Mo1 Nb1 Pd1 Zr1 in F-43m
functional: ML-r2SCAN
figure of merit ρ0λ: 10.5 ×10⁻¹⁶ Ω m²

TiCrAu6 in P4/mmm
functional: ML-r2SCAN
figure of merit ρ0λ: 17.2 ×10⁻¹⁶ Ω m²

Co9 Ta2 V1 in P4/mmm
functional: ML-r2SCAN
figure of merit ρ0λ: 14.6 ×10⁻¹⁶ Ω m²

Cu2 Ga5 Mn5 in Pc
functional: ML-r2SCAN
figure of merit ρ0λ: 25.1 ×10⁻¹⁶ Ω m²

Hg3 Li4 Pb15 S2 in Imm2
functional: ML-r2SCAN
figure of merit ρ0λ: 39.5 ×10⁻¹⁶ Ω m²

Au2 Mo4 N2 Rh1 Zn1 in Cmmm
functional: ML-r2SCAN+rVV10
figure of merit ρ0λ: 15.0 ×10⁻¹⁶ Ω m²

Y22Zr3Ti11V2Ga in C2/m
functional: ML-r2SCAN
figure of merit ρ0λ: 43.7 ×10⁻¹⁶ Ω m²

Sc6Zr3TeS2 in C2/m
functional: ML-r2SCAN
figure of merit ρ0λ: 27.0 ×10⁻¹⁶ Ω m²

Ca3Ag2Ga9 in Immm
functional: ML-r2SCAN
figure of merit ρ0λ: 25.5 ×10⁻¹⁶ Ω m²

BaSrAuIn in Amm2
functional: ML-r2SCAN
figure of merit ρ0λ: 21.7 ×10⁻¹⁶ Ω m²

ScTa2C6 in P6/mmm
functional: ML-r2SCAN
figure of merit ρ0λ: 10.1 ×10⁻¹⁶ Ω m²

Ga1 P1 Pt4 Zn2 in P4/mmm
functional: ML-r2SCAN
figure of merit ρ0λ: 14.4 ×10⁻¹⁶ Ω m²

Fe1 In1 Sc2 in Immm
functional: ML-r2SCAN
figure of merit ρ0λ: 18.2 ×10⁻¹⁶ Ω m²

Bi2 Ir1 Pt2 in P4/mbm
functional: ML-r2SCAN
figure of merit ρ0λ: 14.6 ×10⁻¹⁶ Ω m²

Mg14 Na5 Pb1 Pd21 Sb7 in P-3m1
functional: ML-r2SCAN
figure of merit ρ0λ: 20.4 ×10⁻¹⁶ Ω m²

Sr7Mg8ScGa16Sn8 in Imm2
functional: ML-r2SCAN
figure of merit ρ0λ: 33.5 ×10⁻¹⁶ Ω m²

Mn2IrAl8 in P4/mmm
functional: ML-r2SCAN
figure of merit ρ0λ: 19.6 ×10⁻¹⁶ Ω m²

Al1 Cu2 Mg1 S4 in I222
functional: ML-r2SCAN
figure of merit ρ0λ: 43.9 ×10⁻¹⁶ Ω m²

Ag3 Pt5 in P4/mmm
functional: ML-r2SCAN
figure of merit ρ0λ: 8.0 ×10⁻¹⁶ Ω m²

La1 Ni1 Pd1 Y1 in Amm2
functional: ML-r2SCAN
figure of merit ρ0λ: 13.6 ×10⁻¹⁶ Ω m²

Nb14 Pd1 Ru1 in Cmmm
functional: ML-r2SCAN
figure of merit ρ0λ: 9.0 ×10⁻¹⁶ Ω m²

HgGeSb2 in Cmmm
functional: ML-r2SCAN+rVV10
figure of merit ρ0λ: 42.1 ×10⁻¹⁶ Ω m²

Al6 Ga1 Sc2 in C2/m
functional: ML-r2SCAN
figure of merit ρ0λ: 16.1 ×10⁻¹⁶ Ω m²

Gd1 Mg4 Mn2 in I-42d
functional: ML-r2SCAN+rVV10
figure of merit ρ0λ: 37.3 ×10⁻¹⁶ Ω m²

ordered VSn0.5Si0.5 in R3m
functional: ML-r2SCAN
figure of merit ρ0λ: 25.0 ×10⁻¹⁶ Ω m²

Hf2 Ti1 in Cmmm
functional: ML-r2SCAN
figure of merit ρ0λ: 15.3 ×10⁻¹⁶ Ω m²

La4In7B4Ru8Au in P4/mmm
functional: ML-r2SCAN
figure of merit ρ0λ: 30.2 ×10⁻¹⁶ Ω m²

Ag1 C1 Sr2 V1 in P4/mmm
functional: ML-r2SCAN
figure of merit ρ0λ: 29.3 ×10⁻¹⁶ Ω m²

B5 Mn1 Pr1 W1 in I4_1/amd
functional: ML-r2SCAN
figure of merit ρ0λ: 34.5 ×10⁻¹⁶ Ω m²

Y2Ni7Al3 in P2/m
functional: ML-r2SCAN
figure of merit ρ0λ: 13.0 ×10⁻¹⁶ Ω m²

Fe6 Ir1 V1 in P4/mmm
functional: ML-r2SCAN
figure of merit ρ0λ: 12.6 ×10⁻¹⁶ Ω m²

Ge1 Zn2 Zr1 in Cmcm
functional: ML-r2SCAN
figure of merit ρ0λ: 22.0 ×10⁻¹⁶ Ω m²